Approximate values from a learned model for real and hypothetical materials (not first-principles results).

At the ML-r²SCAN with HSE06's shift level, amorphous Te0.62Ge0.25Sb0.13 (remark: a learned potential made the glass; this method failed a lab check) shows a predicted Tauc gap of 0.51 eV.

According to ML-r²SCAN, Ir3Ta on amorphous SiO2 (remark: a learned potential made the glass) has a unrelaxed work of separation of 1.03 J/m².

At the ML-r²SCAN+rVV10 with HSE06 band edges level, 1L-PtSe2 contacted by ruthenium(11-20) (remark: this method failed a lab check) shows an electron barrier of 1.53 eV.

According to ML-r²SCAN+rVV10, magnesium pyrovanadate (001) on a zirconium(IV) nitride (100) substrate (remark: this method failed a lab check) has a work of separation of 1.44 J/m².

At the ML-r²SCAN level, GaTl (P4/mmm) shows a predicted band gap of 0.00 eV.

At the ML-r²SCAN level, the (110) surface of SmBTe3 (Pna21) (from the bulk band edges) (remark: 4f levels left out) shows an ionization energy of 5.37 eV.

According to ML-r²SCAN+U, Li4Ni3Mn5O16 (P2_1) has an energy of formation of -1.81 eV/atom.

At the ML-r²SCAN level, Ni4Al6O13 (I-43m) shows an electronic permittivity of 3.20.

At the ML-r²SCAN level, yttrium antimonide on aluminum phosphide (001) shows an interface energy of 0.63 J/m².

At the ML-r²SCAN+rVV10 level, GaHfIrYSb2 (R3m) shows a shear modulus of 48.9 GPa.

According to ML-r²SCAN, Fe5Sb4 (I4/m) has a predicted band gap of 0.00 eV.

At the ML-r²SCAN level, Ti3Rh5 on AlN(000-1) shows an interface energy of 2.36 J/m².

At the ML-r²SCAN level, Mn2CoPt2B2 (Cmmm) shows a bulk modulus of 199 GPa.

At the ML-r²SCAN+rVV10 level, the ZrSe2I2 (20-1) surface (C2/m) shows a surface energy of 0.16 J/m2.

At the ML-HSE06 level, Ba5Al4Si2PO18 (R32) shows a predicted band gap of 1.23 eV.

According to ML-r²SCAN+U, MoAlTe3 (C2/m) has a shear modulus of 15.4 GPa.

At the ML-r²SCAN+U and HSE06 level, MgCrP2O7 (P3) shows an electronic permittivity of 2.73.

According to ML-r²SCANh, Sr6Y2In4S15 (C2) has a predicted band gap of 3.29 eV.

At the ML-r²SCAN level, tin dissolved at low concentration in Mo shows a heat of solution from its element of 0.58 eV.

At the ML-r²SCAN, quasi-harmonic to first order level, K2Ce2CoO6 (P21) shows a mean linear thermal expansion at 300 K by r2SCAN of 14.7 10⁻⁶/K.

At the ML-PBEsol level, the NbMoB (001) surface (Cmcm) shows a work function of 3.80 eV.

At the ML-r²SCAN level, I and Ga on each other's sites in Ga3IO8 (P-421m) (charge: 0) shows an energy to exchange two nearby atoms of 3.41 eV.

According to an ML model of a dielectric-dependent hybrid+SOC, a K0.5Na0.5Ta0.75Nb0.25O3/K0.5Na0.5NbO3 heterostructure, strained to AgTaO3 (001) (remark: this method failed a lab check) has an electron barrier from the first layer into the second of -0.46 eV.

At the ML-r²SCAN+rVV10 level, Tl2ScPuS4 (P2/m) shows a hole mass of 2.85 m_e.

According to ML-r²SCAN+rVV10, the Cd4ZnS5 (510) surface (Cmc2_1) has an ionization energy of 6.28 eV.

According to ML-r²SCAN+rVV10, the Mn3Hf3C (111) surface (Fd-3m) has a surface energy of 2.32 J/m2.

According to ML-r²SCAN+rVV10, amorphous Zr79Al21 oxynitride with 11% N (remark: a learned potential made the glass) has a Young's modulus of 145 GPa.

At the ML-r²SCAN+rVV10 with HSE06 band edges level, Br on Te's site in Rb2BaGeTe4 (P-1) (in the growth that favours it most) (remark: further charges may be stable) shows a formation energy with Fermi level in mid gap of 0.88 eV.

At the ML-r²SCAN+rVV10 with HSE06 band edges level, 1L-MoSSe (Se side down) contacted by titanium diselenide (remark: this method failed a lab check) shows an electron barrier of 1.67 eV.

At the ML-HSE06 level, CoZr4N3 (P6_3/mmc) shows a predicted band gap of 0.00 eV.

At the ML-r²SCAN level, Sr5YHf2Sn2BO16 (P2_1/c) shows an energy of formation of -3.13 eV/atom.

At the ML-r²SCAN level, ZrNi6Al5 (Cmmm) shows a shear modulus of 69 GPa.